The numbers that follow are not calculations or measurements: all are machine-learned estimates of what the specified method would give. Some random noise has been added.

Modelling the interface between Sn(100) and LiF(001) (rock salt structure) containing an amount of F equivalent to 0.88 ML (remark: not checked against measurements) with ML-r2SCAN, one finds that the relaxed work of adhesion is about 0.3 J/m².
For the Cu(001)-on-ScB2(10-11) (aluminium diboride structure) interface carrying 8.4 C atoms per square nanometre (remark: not checked against measurements), the ML-r2SCAN relaxed film-substrate work of separation is 2.2 J/m².
The relaxed work of separation (cost per unit area of detaching the film, with the impurity on the more favourable face) obtained with ML-r2SCAN for the RuAl(110)-on-MoB2(10-14) (rhombohedral MoB2 structure) interface carrying 8.6 atoms of Mg per square nanometre (remark: not checked against measurements) is 2.2 J/m2.
Method: ML-r2SCAN; property: relaxed work of adhesion; structure: the Au(111)/Mo-ended CuAl2-type Mo2B(001) stack with O at 0.88 monolayer coverage between the layers (remark: not checked against measurements); value: 0.3 J/m².
Property: relaxed separation energy per unit area; system: Ta-ended CuAl2-type Ta2B(001) covered first with 10.5 atoms/nm² of F and then with NiAl(110) (remark: not checked against measurements); ML-r2SCAN value: about 0.1 J/m².
The ML-r2SCAN+rVV10 prediction for the work of separation of Tl(0001)/V-ended aluminium diboride-type VB2(0001) with H at 1.14 monolayer coverage between film and substrate (remark: this method has passed no lab check, and failed one on pairs that react) is 1.3 J/m2.
Within the ML-r2SCAN+rVV10 approximation, the relaxed separation work (lower of the values for leaving the impurity on the film or on the substrate) for an overlayer of Pd(111) on spinel-type MgAl2O4(001) with 5.4 atoms/nm² of F at the buried interface (remark: this method failed a lab check: a work of adhesion's change between two substrates) takes the value 1.2 J/m2.
ML-r2SCAN work of adhesion (energy per area to part the interface into relaxed surfaces, leaving the impurity where the energy is lower) for the Ti(0001)/SnO2(110) (rutile structure) stack with Mg at a coverage of 0.58 ML between the layers (remark: not checked against measurements): 5.04 J/m2.
The ML-r2SCAN prediction for the interfacial work of separation (both surfaces relaxed, impurity retained by the one that binds it more strongly) of the Sn(100)/spinel-type ZnAl2O4(001) junction incorporating 1.4e15 C atoms per square centimetre (remark: not checked against measurements) is 0.2 J/m2.
Density functional theory with ML-r2SCAN+rVV10 puts the film-substrate work of separation (including relaxation, with the impurity remaining on the surface where it is more stable) for the Sr(111)/W-ended WC(0001) (tungsten carbide structure) junction incorporating 5.1 C atoms per square nanometre (remark: this method has passed no lab check, and failed one on pairs that react) at 2.8 J/m².
This section concerns Ga(010) deposited over an amount of B equivalent to 1.12 ML on FeSi-type CoSi(001) (remark: this method has passed no lab check, and failed one on pairs that react), whose relaxed work of separation (impurity left on the energetically preferred surface) in ML-r2SCAN+rVV10 is about 2.2 J/m².
Turning to Ta(110) on BaO-ended cubic perovskite-type BaTiO3(001) with 7.4e14 O atoms per square centimetre trapped beneath the film (remark: this method failed a lab check: a work of adhesion's change between two substrates), the ML-r2SCAN+rVV10 relaxed adhesion energy (work per area to split the interface, minimized over which surface keeps the impurity) amounts to about 0.8 J/m².
Result for Zn(0001) in contact with LiCl(001) (rock salt structure) across an interface containing 8.9 H atoms per square nanometre (remark: this method failed a lab check: a work of adhesion's change between two substrates), ML-r2SCAN+rVV10 level, relaxed work of separation (impurity left on the energetically preferred surface): 0.4 J/m2.
Result for rock salt-type SrO(001) coated with In(101), with 13.5 atoms of Mg per square nanometre at the boundary (remark: this method failed a lab check: a work of adhesion's change between two substrates), ML-r2SCAN+rVV10 level, interfacial work of separation: about 1.1 J/m2.
The value we adopt for the ML-r2SCAN work of adhesion (energy per area to part the interface into relaxed surfaces, leaving the impurity where the energy is lower) of Co(0001) on ZrSiO4(100) (zircon structure) with S at 7.6 atoms per nm² between them (remark: not checked against measurements) is 0.1 J/m².
As for NiAl(110) on Y-ended YB2(11-21) (aluminium diboride structure) with N at 7.7 atoms per nm² between them (remark: this method has passed no lab check, and failed one on pairs that react), the work of adhesion (energy per area to part the interface into relaxed surfaces, leaving the impurity where the energy is lower) with ML-r2SCAN+rVV10 comes out at about 0.6 J/m2.
The ML-r2SCAN value of the work of adhesion (energy per area to part the interface into relaxed surfaces, leaving the impurity where the energy is lower) for Cu(001) on Ta3N5(110) (pseudobrookite structure) with an amount of B equivalent to 0.59 ML trapped beneath the film (remark: not checked against measurements) is 1.1 J/m².
ML-r2SCAN interfacial work of separation (both surfaces relaxed, impurity retained by the one that binds it more strongly) for rhombohedral MoB2-type MoB2(10-14) coated with RuAl(110), with S at a coverage of 1/4 ML at the boundary (remark: not checked against measurements): 1.03 J/m².
